Values estimated by a neural network for possibly hypothetical materials (not calculations)

Within ML-r2SCAN shifted to the HSE06 gap, Cs$_2$Pb(NO$_3$)$_2$Cl$_2$ in I4$_1$/amd is found to have a zero-frequency electronic refractive index of 1.76.

Within ML-r2SCAN shifted to the HSE06 gap, PbGa$_2$S$_4$ in Fddd is found to have a zero-frequency electronic refractive index of 2.55.

K2CrPu3O12 in C2/m was studied in ML-r2SCAN shifted to the HSE06 gap, where its zero-frequency electronic refractive index equals 2.34.

Mg2I3Cl in C2/m was studied in ML-r2SCAN+rVV10 shifted to the HSE06 gap, where its zero-frequency electronic refractive index equals 1.95.

Co(N2H4)3(NO3)2 in P-3c1 was studied in ML-r2SCAN+rVV10 shifted to the HSE06 gap, where its zero-frequency electronic refractive index equals 1.65.

Within ML-r2SCAN+U shifted to the HSE06 gap, Ca4FeRh2O9 in P321 is found to have a zero-frequency electronic refractive index of 2.51.

Within ML-r2SCAN+rVV10 shifted to the HSE06 gap, Tl3TaS4 in P-1 is found to have a zero-frequency electronic refractive index of 2.64.

Within ML-r2SCAN+U shifted to the HSE06 gap, ZnSn$_3$WO$_{10}$ in R$\bar{3}$ is found to have a zero-frequency electronic refractive index of 2.12.

Fr$_2$RbGa$_3$F$_{12}$ in R$\bar{3}$m was studied in ML-r2SCAN shifted to the HSE06 gap, where its zero-frequency electronic refractive index equals 1.473.

Within ML-r2SCAN+rVV10 shifted to the HSE06 gap, C4H14Al2N2O10P2 in P21/c is found to have a zero-frequency electronic refractive index of 1.567.

Fr4Br3I in Pm-3m was studied in ML-r2SCAN+rVV10 shifted to the HSE06 gap, where its zero-frequency electronic refractive index equals 1.68.

BeAgAsTe$_3$ in P2$_1$/m was studied in ML-r2SCAN+rVV10 shifted to the HSE06 gap, where its zero-frequency electronic refractive index equals 4.12.